Surrogate-model predictions (not first-principles results):

According to ML-r2SCAN and r2SCAN+rVV10, orthorhombic magnesium zinc beryllium telluride (MgZnBe₂Te₄) (space group C222₁) has an electronic polarisability of 33 Å³ per formula unit.
According to ML-r2SCAN+rVV10, amorphous Al59Si41 oxide (remark: a learned potential made the glass) has a mean bond length of 1.73 Å.
According to ML-DFT (r2SCAN), orthorhombic Sb₈Zn₂S (space group Immm) has a sunlight absorbed by an opaque piece of 32 %.
According to ML-DFT (r2SCAN), tetragonal lanthanum zinc oxide (La₂ZnO₄) (space group I4/mmm) has a hole Frohlich coupling of 4.
According to ML-hybrid DFT (HSE06), rhombohedral potassium sodium thallium antimonide (KNaTlSb) (space group R3m) has a predicted least direct gap of 1.2 eV.
According to ML-r2SCAN+U, monoclinic Tc₃GaCu₃YO₁₂ (space group P2₁/m) has a lead of parallel spins over the best other order of -144 meV per magnetic atom.
At the ML-DFT (r2SCAN) level, monoclinic scandium zirconium aluminum carbide (Sc₂Zr₄Al₃C₃) (space group C2/c) shows a resistivity times mean free path along worst axis of 67 ×10⁻¹⁶ Ω m².
At the ML-r2SCAN0 level, tetragonal ZnSi₆P₂ (space group I4₁/amd) shows a volume of 20 Å³/atom.
According to ML-DFT (r2SCAN), hexagonal CuZn₄Zr₄Sr₂C₂ (space group P6̄2m) has a transverse sound speed of 2.7 km/s.
At the ML-r2SCAN+rVV10 level, rhombohedral NH₄Sr₂BO₃F₂ (space group R3) shows a vibrational free energy (200 K) of 142 meV/atom.
According to ML-DFT (r2SCAN), cubic Ti-Pt compound Ti₃Pt (space group Pm3̄n) has a sunlight absorbed by an opaque piece of 37 %.
According to ML-DFT (r2SCAN), orthorhombic Sn₃Si₈Zn₂ (space group Cmmm) has a formation energy with spin-orbit coupling of 0.1 eV/atom.
At the ML-r2SCAN and r2SCAN+rVV10 level, Ge2TeS (space group R3m) shows a highest polar longitudinal frequency of 303 cm-1.
At the ML-r2SCAN+rVV10 level, Na(110) on a ZrO2-terminated BaZrO₃(001) substrate (remark: this method failed a lab check) shows a contact angle of 0 degrees.
According to ML-DFT (r2SCAN), hexagonal Mn₅Co₁₀P₉Pd₃ (space group P6/mmm) has a hydrostatic bulk modulus of 182 GPa.
At the ML-r2SCAN+rVV10 and HSE06 level, tetragonal MnMg₄Te₄Se (space group I4̄) shows a size of hydrostatic d of 0.0 pC/N.